Surrogate-model predictions

[ML-estimated hybrid DFT (HSE06)] monoclinic hafnium oxide in P2_1/c, substitutional silicon impurity at the hafnium site next to a substitutional molybdenum impurity at the hafnium site (remark: shallow levels aren't counted): (-/2-) defect level above the top of the valence band = 4.85 eV
[ML-predicted hybrid DFT (HSE06)] beta-silicon nitride, substitutional yttrium impurity at the silicon site next to a substitutional arsenic impurity at the silicon site (remark: shallow levels aren't counted): (0/2-) defect level above the top of the valence band = 4 eV
[ML-estimated hybrid DFT (HSE06)] w-aluminum nitride, substitutional tin impurity at the aluminum site next to a substitutional iron impurity at the aluminum site (remark: shallow levels aren't counted): (0/2-) defect level above the top of the valence band = 4.9 eV
[estimated hybrid DFT (HSE06)] zinc blende indium phosphide in F-43m, substitutional nitrogen impurity at the phosphorus site next to a substitutional fluorine impurity at the phosphorus site (remark: shallow levels aren't counted): (+/0) defect level above the top of the valence band = 0.94 eV
[ML-hybrid DFT (HSE06)] cubic gallium phosphide, substitutional potassium impurity at the gallium site next to a substitutional germanium impurity at the gallium site (remark: shallow levels aren't counted): (+/0) defect level above the top of the valence band = 0.37 eV
[estimated hybrid DFT (HSE06)] 4H-silicon carbide in P6_3mc, silicon-on-carbon antisite next to a substitutional indium impurity at the silicon site (remark: shallow levels aren't counted): (3+/+) defect level above the top of the valence band = 0.22 eV
[ML-estimated hybrid DFT (HSE06)] monoclinic ZrO2 in P21/c, Sc on Zr's site next to W on Zr's site (remark: shallow levels aren't counted): (+/0) defect level above the top of the valence band = 3.16 eV
[surrogate hybrid DFT (HSE06)] α-alumina, fluorine interstitial next to a substitutional germanium impurity at the aluminum site (remark: shallow levels aren't counted): (+/0) defect level above the top of the valence band = 1.3 eV
[estimated hybrid DFT (HSE06)] wurtzite gallium nitride, substitutional lutetium impurity at the gallium site next to a substitutional arsenic impurity at the nitrogen site (remark: shallow levels aren't counted): (4+/2+) defect level above the top of the valence band = 0.02 eV
[ML-predicted hybrid DFT (HSE06)] wurtzite zinc oxide, chromium interstitial next to a substitutional gallium impurity at the zinc site (remark: shallow levels aren't counted): (3+/2+) defect level above the top of the valence band = 0.97 eV
[ML-hybrid DFT (HSE06)] hafnium silicate in I4_1/amd, sodium interstitial next to a substitutional nitrogen impurity at the oxygen site (remark: shallow levels aren't counted): (2+/+) defect level above the top of the valence band = 1.07 eV
[estimated hybrid DFT (HSE06)] beta-Ga2O3 in C2/m, P on Ga's site next to P on Ga's site (remark: shallow levels aren't counted): (4+/2+) defect level above the top of the valence band = 2.79 eV